Surrogate-model predictions

ML-estimated HSE06 run on θ-Al2O3, complex of the K_i defect and the Be interstitial at nearest-neighbour separation (remark: shallow levels aren't counted) finished: depth of the +3/+1 level below the CBM = 2.27 eV
surrogate HSE06 run on monoclinic HfO2 (space group P21/c), complex of a Mg atom occupying a Hf site and P substituting for Hf finished: reaction energy gain for Mg_Hf(-2) + P_Hf(-1) → Mg_Hf–P_Hf(-3) = 0.11 eV
ML-predicted HSE06 run on wurtzite AlN (space group P63mc), Ga in place of one Al atom paired with an extra, interstitial K atom finished: binding energy (positive if they attract) (Fermi level at mid-gap) = 0.1 eV
ML-HSE06 run on α-quartz SiO2, complex of an Ag atom occupying a Si site and Te substituting for O (remark: shallow levels aren't counted) finished: CBM-referenced depth of ε(-2/-3) = 2.41 eV
surrogate HSE06 run on BAs (space group F-43m), +1 state of Mo on interstitial sites, zinc-blende finished: activation energy for migration = 2.74 eV
ML-HSE06 run on bulk 2H-WSe2, nearest-neighbour pair of the C_W substitutional defect and an empty W lattice site finished: complex binding energy, C_W(-1) + v_W(-2) → C_W–v_W(-3) = 0.19 eV
ML-predicted HSE06 run on zircon-type ZrSiO4, Cl on the O site next to substitutional Ge on the Si sublattice finished: binding energy for E_F pinned at mid-gap = 0.25 eV
ML-estimated HSE06 run on β-Si3N4, C occupying one N site immediately neighbouring Sn on the Si sublattice (remark: shallow levels aren't counted) finished: ε(-1/-3) above the valence band maximum = 4.9 eV
ML-predicted HSE06 run on Si-I, complex formed by a lattice vacancy and the vanadium interstitial (remark: shallow levels aren't counted) finished: transition level above valence band (+1/0) = 0.35 eV
estimated r2SCAN run on Si2N2O (space group Cmc21), migration of interstitial selenium, orthorhombic, charge +1 finished: diffusion barrier = 0.72 eV
surrogate HSE06 run on InGaZnO4 (space group P2/m), Be on In's site next to W on Zn's site, an ordered alloy (remark: shallow levels aren't counted) finished: ε(+2/+1) referenced to the valence band edge = 2.45 eV
ML-estimated r2SCAN run on C (space group Fd-3m), +2 state of interstitially diffusing Sr, diamond-cubic finished: diffusion barrier = 2.76 eV
ML-estimated HSE06 run on litharge-type SnO, first-neighbour pair formed by the Fe_Sn substitutional defect and La substituting for Sn finished: Fermi-level-dependent binding energy at mid-gap = 0.34 eV
ML-predicted HSE06 run on 4H-SiC, Ga on C's site next to P on Si's site (remark: shallow levels aren't counted) finished: location of ε(+1/0) above the valence band edge = 0.72 eV
ML-HSE06 run on zinc-blende GaAs, indium atom occupying a gallium site paired with a manganese interstitial (remark: shallow levels aren't counted) finished: transition level above valence band (+1/0) = 0.88 eV
ML-predicted r2SCAN run on β-Ga2O3 (space group C2/m), migration of the vanadium interstitial, +2 charge state finished: migration barrier = 0.95 eV
estimated r2SCAN run on HfZrO4 (space group Pc), mobile interstitial B carrying total charge +1, ordered ferroelectric finished: diffusion barrier = 1.26 eV
ML-predicted HSE06 run on bulk 2H-MoS2, Sn_Mo-Y_Mo complex finished: complex binding energy, Sn_Mo(-1) + Y_Mo(-2) → Sn_Mo–Y_Mo(-3) = -0.44 eV
ML-estimated HSE06 run on bixbyite Y2O3, first-neighbour pair formed by Fe on the Y sublattice and a vacancy left by a missing Y atom (remark: shallow levels aren't counted) finished: ε(-2/-3) measured down from the conduction band edge = 3.59 eV
ML-estimated HSE06 run on cubic ZnS, substitutional silicon on the sulfur sublattice paired with a zinc interstitial finished: binding energy of the neutral pair = 3.93 eV
surrogate HSE06 run on hexagonal GeO2, complex of Hf substituting for Ge and a Mg_Ge substitution finished: pair binding energy at total charge 0 = 0.96 eV
ML-estimated r2SCAN run on rock-salt TaC, vacancy-assisted Ni on Ta sites (with V_Ta) finished: migration enthalpy = 4.03 eV
ML-predicted HSE06 run on rutile SnO2, Ga at a Sn site paired with substitutional Ge on the Sn sublattice (remark: shallow levels aren't counted) finished: +1/0 level relative to the VBM = 0.37 eV
ML-predicted HSE run on anatase TiO2 (space group I41/amd), Al on Ti's site next to interstitial vanadium (V, which isn't a vacancy) finished: pair binding energy (positive if bound) for Al_Ti× + vanadiumᵢ••• -> (Al_Ti–vanadiumᵢ)••• = 0.49 eV